# Properties predicted by machine learning (not calculations)

Sr4ZrO6 in R-3c, at 300 K
functional: ML-r²SCAN
lattice thermal conductivity κ_pure of isotopically pure material: 2.56 W/(m K)

MgP₂ in P4₃2₁2, Se incorporated on the P sublattice
functional: ML-HSE
remark: further charges may be stable
transition level ε(+/0) measured from the VBM: 1.54 eV

InAlP₂ in R3m, Al interstitial migration, ion charge: 3, path: the easiest
functional: ML-r2SCAN+rVV10 on a learned potential's paths
migration energy barrier: 1.42 eV

silver niobate/Ca₀.₅Pb₀.₅SnO₃ interface grown on KTaO₃(001)
functional: an ML model of a dielectric-dependent hybrid + spin-orbit coupling
remark: this method failed a lab check
ΔEv (first layer relative to the second layer): 0.01 eV

a-HfWOx (Hf:W = 68:32)
functional: ML-r2SCAN+rVV10
remark: a learned potential made the glass
Young's modulus of elasticity: 90 GPa

a-Si-Mg-O-N (cation ratio Si:Mg = 52:48, N/(N+O) = 0.17)
functional: ML-r²SCAN
remark: a learned potential made the glass
energy of formation: -2.58 eV per atom

potassium niobate/Ba₀.₅Sr₀.₅HfO₃ interface grown on SrTiO₃(001)
functional: an ML model of a dielectric-dependent hybrid + spin-orbit coupling
remark: this method failed a lab check
ΔEc (second layer relative to the first layer): 2.78 eV

Ti(CO3)2 in Pa-3
functional: ML-r²SCAN
remark: without LO-TO splitting
highest-frequency Γ mode without LO–TO splitting: 1615 1/cm